Machine-learning estimates, not calculations

When R-3m PtTe(0001) on F-43m CuBr(111)A is calculated with ML-estimated r²SCAN+rVV10 (remark: this method failed a lab check: work of separation), the W_sep is 0.64 J m⁻². When Fm-3m CoSi2(111) on P63mc ZnS(0001)A is calculated with ML-estimated r²SCAN+rVV10 (remark: this method failed a lab check: work of separation), the W_sep is 1.32 J m⁻². We ran ML-estimated r²SCAN+rVV10 on tetragonal CoPt(001)/fcc Cu(100) and found that its W_sep is 3.6 J m⁻². We ran ML-estimated r²SCAN+rVV10 on Fm-3m Au(110) on C2/m HgCdO2(11-1) (remark: this method failed a lab check: work of separation) and found that its W_sep is 1.11 J m⁻². When cubic Ir3Ge7(110)/post-perovskite CaPtO3(110) is calculated with ML-estimated r²SCAN+rVV10 (remark: this method failed a lab check: work of separation), the W_sep is 2.72 J m⁻². We ran ML-estimated r²SCAN+rVV10 on α-Pt2Si(112)/hexagonal LaSeF(10-12) (remark: this method failed a lab check: work of separation) and found that its W_sep is 1.24 J m⁻². We ran ML-estimated r²SCAN+rVV10 on trigonal Ta2C(0001)/monoclinic TaTe2(20-1) and found that its W_sep is 1.8 J m⁻². When Pbcn Mo2C(101) on Im-3m Li(110) is calculated with ML-estimated r²SCAN+rVV10, the W_sep is 2.47 J m⁻². We ran ML-estimated r²SCAN+rVV10 on Al(001) on Al2O3(11−20) (corundum structure) (remark: this method failed a lab check: a work of adhesion's change between two substrates) and found that its W_sep is 1.28 J m⁻². When trigonal Ta2C(01-11)/cubic Ge(100) is calculated with ML-estimated r²SCAN+rVV10 (remark: this method failed a lab check: work of separation), the W_sep is 2.38 J m⁻². When rhombohedral HgIn(01-12)/columbite MgNb2O6(100) is calculated with ML-estimated r²SCAN+rVV10 (remark: this method failed a lab check: work of separation), the W_sep is 0.97 J m⁻². When B2 TiRe(111)/trigonal Ni2In3(01-11) is calculated with ML-estimated r²SCAN+rVV10, the W_sep is 3.36 J m⁻².